ML estimates for real and hypothetical materials.

| Formula | Space group | Method | DOS at the Fermi level [per eV per atom] |
|---|---|---|---|
| Ba4Ga15Cu4Sn5 | P4/mmm | ML-DFT-r2SCAN | 0.321 |